# Approximate values from a learned model for materials that may not exist

Formula  Space group  Case  Functional  Remark  Result
Y3Te2  I4/mmm  (001) surface  ML-rev-vdW-DF2  -  WF 3.4 eV
PdH/Si(110)  -  -  ML-r²SCAN with HSE06 band edges  this method failed a lab check  n-type Schottky barrier 0.6 eV